Properties predicted by machine learning for materials that may not exist

Calculations on CaLaAu2 (R-3m) with ML-r2SCAN yield an enthalpy of formation of -0.8 eV per atom.

With ML-r2SCAN, we obtain for V36InP17C18 (Cm) an enthalpy of formation of -0.7 eV per atom.

With ML-r2SCAN, we obtain for V2W2O9 (R-3c) an enthalpy of formation of -2.4 eV per atom.

With ML-r2SCAN+rVV10, we obtain for C6H18MgN4O12S2 (P-1) an enthalpy of formation of -0.8 eV per atom.

Calculations on SeMg6IO8F8 (P2/m) with ML-r2SCAN+rVV10 yield an enthalpy of formation of -2.7 eV per atom.

Calculations on TiCd3Ge2O5 (P63/mmc) with ML-HSE06 yield an enthalpy of formation of -1.5 eV per atom.

Calculations on Ca2SrNi4Ga2 (P-6m2) with ML-r2SCAN yield an enthalpy of formation of -0.3 eV per atom.

Calculations on MnAlCuRu (R-3m) with ML-r2SCAN yield an enthalpy of formation of -0.3 eV per atom.

With ML-r2SCAN+rVV10, we obtain for Y6P2B3 (I4/mmm) an enthalpy of formation of -0.8 eV per atom.

Calculations on Ba2VF6 (P42/mnm) with ML-r2SCAN+U yield an enthalpy of formation of -3.7 eV per atom.

With ML-r2SCAN, we obtain for Zr6C5 (C2/c) an enthalpy of formation of -1.0 eV per atom.

Calculations on CaZnAlGe2 (P3m1) with ML-r2SCAN yield an enthalpy of formation of -0.4 eV per atom.